# A fitted model's guesses for materials that may not exist (not calculations)

Calculations on PtGe on ZnS(001) with ML-DFT-r2SCAN yield an interface energy of 1.17 J/m^2.